crystal & space group & method & plasma energy ħω_p [eV] \\
\hline
orthorhombic Er$_{12}$Zn$_{2}$Te$_{2}$P$_{3}$C$_{3}$ & F222 & ML-r2SCAN & 1.73 \\
BaInSi12Au2Se6 & I222 & ML-r2SCAN+rVV10 & 1.59 \\
tetragonal BaSrCa$_{2}$Cu$_{2}$Si$_{2}$Ir$_{4}$ & P4mm & ML-r2SCAN & 2.65 \\
tetragonal Ca$_{2}$MgAu$_{4}$Ge$_{3}$ & P-4m2 & ML-r2SCAN & 4.87 \\